# A fitted model's guesses for possibly hypothetical materials (not simulated directly)

ML-r2SCAN+rVV10 gives a (02-21)-oriented surface of Ag (elemental silver) (R-3m) a work function of 4.4 eV.
ML-DFT-r2SCAN gives the NbPt/ZrO$_2$ interface (remark: a learned potential made the glass; this method failed a lab check) an effective work function of 4.1 eV.
ML-r2SCAN+rVV10 predicts that TiTe$_2$Br$_2$ (2L) (remark: this method failed a lab check) has a work of separation of 0.24 J/m².
ML-r2SCAN+D4 gives a (011)-oriented surface of cesium silver iodide CsAg$_2$I$_3$ (P2$_1$) an ionization potential of 5.5 eV.
ML-r2SCAN with HSE06 band edges gives TiCr2 on SiGe(001) (remark: this method failed a lab check) an electron barrier of 0.6 eV.
ML-HSE06+SOC gives the InGaSb (50% In)/In$_{0.6875}$Al$_{0.0625}$Ga$_{0.25}$As$_{0.75}$Sb$_{0.25}$ interface on a (001) GaSb substrate (remark: this method failed a lab check) a hole barrier from the first layer into the second of 0.5 eV.
ML-DFT-PBEsol predicts that intermetallic Sn$_2$Tc$_3$Ni (P6$_3$/mmc) has a bulk modulus of 197 GPa.
ML-r2SCAN with HSE06's shift predicts that Al$_{0.69}$La$_{0.31}$O$_x$N$_y$ glass (N/(N+O) = 0.43) (remark: a learned potential made the glass; this method failed a lab check) has a predicted Tauc gap of 3.9 eV.